A fitted model's guesses for real and hypothetical materials.

With an ML model of a dielectric-dependent hybrid+SOC, we obtain for Ba0.5Sr0.5HfO3/Sr0.5Ca0.5ZrO3 on Ba0.5Ca0.5HfO3(001) (remark: this method failed a lab check) an Ec(Sr0.5Ca0.5ZrO3) - Ec(Ba0.5Sr0.5HfO3) of -0.05 eV.
With an ML model of a dielectric-dependent hybrid+SOC, we obtain for a KTaO3/PbHfO3 heterostructure, (001) orientation, at the in-plane lattice constant of Sr0.5Pb0.5HfO3 (remark: this method failed a lab check) an Ec(PbHfO3) - Ec(KTaO3) of 0.59 eV.